Rough figures, taken from calculations and perturbed at random

Si, (Sb_Si–Ni_i) defect complex by approximate DFT-HSE06 → binding energy (positive if they attract) (Sb_Si(+1) + Ni_i(0) → Sb_Si–Ni_i(+1)) -0.09 eV
tungstenite (WS2) (space group P6_3/mmc, No. 194), (C_S–Nb_W) defect complex by approximate DFT-HSE06 → binding energy (positive if they attract) (C_S(-1) + Nb_W(-1) → C_S–Nb_W(-2)) -1.31 eV
GaN, (S_N–Zn_Ga) defect complex by approximate DFT-HSE06 → binding energy (positive if they attract) (S_N(+1) + Zn_Ga(-1) → S_N–Zn_Ga(0)) 0.91 eV
α-Al2O3 (space group R-3c), F on O's site next to Zr on Al's site by approximate DFT-HSE06 → binding energy (positive if they attract) (F_O(-1) + Zr_Al(-1) → F_O–Zr_Al(-2)) 2.12 eV
HfZrO4 (space group Pc, No. 7), (Al_Zr–F_O) defect complex, ordered mixed crystal by approximate DFT-HSE06 → binding energy (positive if they attract) (Al_Zr(-1) + F_O(-1) → Al_Zr–F_O(-2)) -0.15 eV
monoclinic ZrO2 (space group P2_1/c, No. 14), (Cl_O–O_i) defect complex by approximate DFT-HSE06 → binding energy (positive if they attract) (Cl_O(+1) + O_i(-2) → Cl_O–O_i(-1)) 0.69 eV
monoclinic HfO2 (space group P21/c), vacancy of O next to a vacancy of O by approximate DFT-HSE06 → binding energy (positive if they attract) (v_O(+1) + v_O(+1) → v_O–v_O(+2)) 0.21 eV
h-BN, (Si_B–V_N) defect complex by approximate DFT-HSE06 (remark: Si_B–v_N(0) has rearranged away from the named sites) → binding energy (positive if they attract) (between neutral defects) 3.98 eV
4H-SiC, (Al_Si–Si_C) defect complex by approximate DFT-HSE06 → binding energy (positive if they attract) (Al_Si(-1) + Si_C(+1) → Al_Si–Si_C(0)) 0.43 eV
α-quartz SiO2 (space group P3221), B on Si's site next to interstitial Cu by approximate DFT-HSE06 (remark: the host may rearrange around B_Si–Cu_i(-2); the host may rearrange around Cu_i(-1)) → binding energy (positive if they attract) (Fermi level at the conduction band's bottom) 0.07 eV
beta-Si3N4, (B_Si–O_i) defect complex by approximate DFT-HSE06 (remark: B_Si–O_i(0) can rearrange into a lower defect; B_Si–O_i can rearrange into a lower defect) → binding energy (positive if they attract) (B_Si(0) + O_i(0) → B_Si–O_i(0)) 0.93 eV
zinc-blende ZnS (space group F-43m), vacancy of Zn next to interstitial H by approximate DFT-HSE06 (remark: the host may rearrange around v_Zn–H_i(+1); the host may rearrange around v_Zn(+1)) → binding energy (positive if they attract) (Fermi level at the valence band's top) 1.24 eV
InGaZnO4 (space group P2/m), Ga on Zn's site next to Si on Ga's site, an ordered alloy by approximate DFT-HSE06 → binding energy (positive if they attract) (Ga_Zn(+1) + Si_Ga(+1) → Ga_Zn–Si_Ga(+2)) -0.31 eV
zinc-blende GaP (space group F-43m), Mg on Ga's site next to S on P's site by approximate DFT-HSE06 → binding energy (positive if they attract) (Mg_Ga(-1) + S_P(+1) → Mg_Ga–S_P(0)) 0.61 eV
C (space group Fd-3m), interstitial C next to interstitial C by approximate DFT-HSE06 → binding energy (positive if they attract) (C_i(-1) + C_i(0) → C_i–C_i(-1)) 6.59 eV
CaF2 (space group Fm-3m, No. 225), (F_i–H_i) defect complex by approximate DFT-HSE06 → binding energy (positive if they attract) (F_i(-1) + H_i(-1) → F_i–H_i(-2)) -0.59 eV
cubic Y2O3 (space group Ia-3, No. 206), (Al_Y–H_i) defect complex by approximate DFT-HSE06 → binding energy (positive if they attract) (Al_Y(0) + H_i(-1) → Al_Y–H_i(-1)) -0.16 eV
β-Ga2O3 (space group C2/m, No. 12), (Li_Ga–Ti_Ga) defect complex by approximate DFT-HSE06 → binding energy (positive if they attract) (Fermi level at mid-gap) 1.45 eV
InP, (Si_In–Zn_In) defect complex by approximate DFT-HSE06 → binding energy (positive if they attract) (Si_In(+1) + Zn_In(-1) → Si_In–Zn_In(0)) 0.32 eV
bixbyite In2O3, (C_O–F_O) defect complex by approximate DFT-HSE06 → binding energy (positive if they attract) (C_O(+2) + F_O(+1) + 2 e⁻ → C_O–F_O(+1)) -0.38 eV
cubic BAs, (As_B–C_As) defect complex by approximate DFT-HSE06 (remark: As_B–C_As can rearrange into a lower defect) → binding energy (positive if they attract) (Fermi level at the conduction band's bottom) 1.04 eV
ZnSe, (Cl_Se–V_Zn) defect complex by approximate DFT-HSE06 → binding energy (positive if they attract) (Fermi level at mid-gap) 1.02 eV